crystal, space group, method, surface energy σ [J/m^2]
TiO2(1 1 1) surface, Pn-3m, ML-DFT-r2SCAN, 0.65